However they are worded, all statements below give machine-learned estimates of the named method's results, not calculations or measurements. Some random noise has been added.

In ML-estimated HSE06, the pair binding energy (energy of the isolated neutral defects minus that of the neutral pair) associated with Be on the Ge sublattice in the first coordination shell of the Ru_i defect in germanium is about 1.6 eV.
Turning to the 1NN complex of a single Ti atom replacing B with one H atom in place of a host N atom in bulk hexagonal BN (remark: all defects neutral), the ML-estimated HSE06 defect-defect binding energy amounts to about 6.1 eV.
For the Ag interstitial at the interface between Ni3Ge and Si(111) (remark: an idealized interface), we find the ML-estimated r2SCAN interface segregation energy (referenced to the dopant inside the semiconductor, negative if the best interface site attracts it) to be -1.5 eV.
When the 1NN complex of Sr on a host lattice site with Co on a host lattice site in Si (Fd-3m) (remark: all defects neutral) is treated with ML-estimated HSE06, the defect-defect binding energy is about 1.6 eV.
Estimated relaxed interfacial work of separation for the Rh(111)/KBr(001) (rock salt structure) interface after the addition of 5.9 atoms/nm² of O (remark: this method failed a lab check: a work of adhesion's change between two substrates) (ML-estimated r2SCAN+rVV10): about 0.52 J/m2.
Next is Se on the O sublattice adjacent to a single O vacancy in β-Ga2O3, where ML-estimated HSE06 puts the neutral-pair binding energy (positive when the pair is more stable than its separate neutral parts) at -0.70 eV.
Estimated interfacial work of separation for a film of Au(001) on bixbyite-type In2O3(110) with 12.4 atoms of H per square nanometre at the interface (remark: this method failed a lab check: a work of adhesion's change between two substrates) (ML-estimated r2SCAN+rVV10): 0.5 J/m².
The value we adopt for the ML-estimated HSE06 overall binding energy of the N2Bi2V cluster in Si (Fd-3m) (remark: all defects neutral) is about 8.8 eV.
Going by ML-estimated r2SCAN, the work of separation (relaxed separated slabs minus the joined interface, per unit area, with the impurity on its preferred side) for Pd(111) on Si3N4(10-10) (β-silicon nitride structure) with 12.5 F atoms per square nanometre between them (remark: not checked against measurements) should be about 0.6 J/m².
ML-estimated r2SCAN+rVV10 relaxed work of adhesion for Ag(111) bonded to molybdenum disilicide-type WSi2(001) with 12.2 atoms/nm² of N in between (remark: this method has passed no lab check, and failed one on pairs that react): about 1.1 J/m².
Result for substitutional N on the Sb site and an extra Li atom between lattice sites in adjacent positions in the zinc-blende GaSb lattice, ML-estimated HSE06 level, pair binding energy (neutral charge states, negative if unbound): 0.59 eV.
At the ML-estimated HSE06 level, the capture energy (drop in energy on adding one neutral interstitial to the neutral cluster) for the vacancy-centred ZnV cluster in silicon with the Fe_i defect attached is 2.9 eV.
When an interface between NbGe2 and Si(111) containing a single F interstitial (remark: an idealized interface) is treated with ML-estimated r2SCAN, the segregation energy (final minus initial energy as the dopant leaves the semiconductor interior for the best interface site) is -1.8 eV.
ML-estimated r2SCAN | a single Cr interstitial at the Si(111) face beneath a layer of Y (hcp) (remark: an idealized interface) | energy of segregation (dopant at the optimal interface site minus dopant in the semiconductor) | about -1.10 eV
